ML-r²SCAN gives Cr3CoIr3Rh (F-43m) an ε_2 at 633 nm of 38.5.
ML-r²SCAN predicts that MgFe2PdGe2 (P4mm) has an ε_2 at 633 nm of 19.7.
ML-r²SCAN predicts that WCo7 (Fm-3m) has an ε_2 at 633 nm of 36.4.
ML-r²SCAN predicts that Y6As5S (C2/m) has an ε_2 at 633 nm of 7.3.
ML-r²SCAN predicts that PbIr4Te3 (P6_3/mmc) has an ε_2 at 633 nm of 19.5.
ML-r²SCAN predicts that NiY2N2 (I4/mmm) has an ε_2 at 633 nm of 6.2.
ML-r²SCAN predicts that Zr2Zn3Ga3 (Pmmm) has an ε_2 at 633 nm of 21.0.
ML-r²SCAN predicts that LaNb4Si3Ag4 (Pnma) has an ε_2 at 633 nm of 21.8.
ML-r²SCAN gives Sc3NGa2 (P-3m1) an ε_2 at 633 nm of 20.0.
ML-r²SCAN predicts that Ba3Ga6Fe11Ge11 (C2) has an ε_2 at 633 nm of 21.9.
ML-r²SCAN predicts that La3Nb6Bi2Se5 (Cmc21) has an ε_2 at 633 nm of 16.1.
ML-r²SCAN gives Zr3Sc7AlPd2 (I4/m) an ε_2 at 633 nm of 18.3.
ML-r²SCAN predicts that LaCoHf2Si2 (P-4m2) has an ε_2 at 633 nm of 17.6.
ML-r²SCAN gives Ti5FePd4 (P4/mmm) an ε_2 at 633 nm of 15.8.
ML-r²SCAN predicts that Ca2CoIr3Ga4 (P-4m2) has an ε_2 at 633 nm of 22.0.
ML-r²SCAN predicts that SrY2Pd2Al7 (R-3m) has an ε_2 at 633 nm of 20.2.
ML-r2SCAN+rVV10 predicts that Ca4NdBr5 (I4/m) has an ε_2 at 633 nm of 3.6.
ML-r²SCAN predicts that Sr2MgPt2Al (Ibam) has an ε_2 at 633 nm of 15.0.
ML-r²SCAN predicts that Sr2NiMgIn4 (Amm2) has an ε_2 at 633 nm of 20.3.
ML-r²SCAN predicts that Ti2Rh3Ga (C2/m) has an ε_2 at 633 nm of 22.8.
ML-r²SCAN predicts that Ta4Al (Fmmm) has an ε_2 at 633 nm of 23.7.
ML-r²SCAN predicts that Ge3Pb (P4_2/mcm) has an ε_2 at 633 nm of 22.9.
ML-r²SCAN predicts that Ti2Mn4NiAl3 (R-3m) has an ε_2 at 633 nm of 20.0.
ML-r²SCAN predicts that Ti2AlGa2 (P4/mbm) has an ε_2 at 633 nm of 21.2.
ML-r²SCAN predicts that SrAu4Cu2Al (R-3m) has an ε_2 at 633 nm of 15.5.
ML-r²SCAN predicts that Hf2FeZn6 (P6/mmm) has an ε_2 at 633 nm of 19.1.
ML-r2SCAN+rVV10 predicts that BaPdAuBi2 (P21/m) has an ε_2 at 633 nm of 12.6.
ML-r²SCAN gives FeCo2NiN (P4/mmm) an ε_2 at 633 nm of 20.0.
ML-r²SCAN gives EuPd12Pt6 (P4mm) an ε_2 at 633 nm of 18.9.
ML-r²SCAN predicts that LaSc3Co8 (P3m1) has an ε_2 at 633 nm of 25.0.
ML-r²SCAN predicts that Ca2Pd4Al3Sn (P-4m2) has an ε_2 at 633 nm of 10.9.
ML-r²SCAN gives Y2ScRh4Al (P4/nmm) an ε_2 at 633 nm of 11.5.